Within ML-DFT (r2SCAN), NiPt4Si4 in I4/mmm is found to have an Im ε_inter at ħω = 3 eV of 15.1.

Within ML-DFT (r2SCAN), Sn4C2PTe in P-6m2 is found to have an Im ε_inter at ħω = 0.75 eV of 10.5.